Estimates, from a fitted model

# ML-estimated energy gap [electronvolts]; ML-estimated static dielectric constant
Sr0.7Ba0.3MnO3 = 2.28, 39
NaGeP = 1.25, 13
Cs₂SnBr₄.₅₄Cl₁.₄₆ = 3.28, 6.9
Li₀.₉₇Ag₀.₀₃CdBO₃ = 4.00, 10
GaAs₀.₁₇P₀.₈₃ = 2.13, 11
indium gallium copper telluride In₃.₈Ga₀.₂Cu₂Te₇ = 0.98, 13
Cs2Cu3I8 = 1.80, 6.7
Ag₃NbS₃.₇₉Se₀.₂₁ = 2.32, 5.9
Cu₃NbO₃.₈₄Se₀.₁₆ = 1.83, 12
KZn₄B₃S₉ = 3.10, 7.8
DyGa₃S₆ = 2.77, 13
AgBaB₃O₆ = 3.28, 7.4
P₀.₉As₀.₁ (Im3̄m) = 0.48, 13
Sn₀.₉Ge₀.₁Se₂ = 1.36, 16
Bi₂Fe₂Te₅P₂Se₃ = 0.57, 24
calcium neodymium platinum oxide CaNd₂PtO₅ = 2.81, 23
Y4Ga0.95Al0.05SbS9 = 2.12, 17
Cu₄V₂RbBO₁₁ = 2.06, 9
NaPSnS₄ = 2.52, 16
LiTa0.76Nb0.24O3 = 4.13, 43
BAs₀.₉₂W₀.₀₈ = 1.57, 10
cobalt carbide Co₀.₀₆C₀.₉₄ = 2.55, 7.1
Y₃Si₃Ag₃Bi₄Se₁₈ = 1.24, 31
neodymium molybdenum oxide Nd₂MoO₆ = 3.36, 16
Ti₂AsO₅ = 2.45, 27
K2Tm2PdS5 = 1.90, 12
Li2Mn0.17Zn0.83SnS4 = 2.61, 7.9
potassium praseodymium selenide KPrSe₄ = 1.64, 12
rubidium nickel titanium oxide Rb₁.₅₆Ni₀.₄₅Ti₇.₅₅O₁₆ = 2.65, 29
Rb₃.₈₈K₀.₁₂HgSe₄HS₀.₅ = 1.81, 9
Sr₂Ga₀.₉₆Al₀.₀₄NbO₆ (I4/m) = 3.84, 26
Na2MoI4O14 = 3.24, 13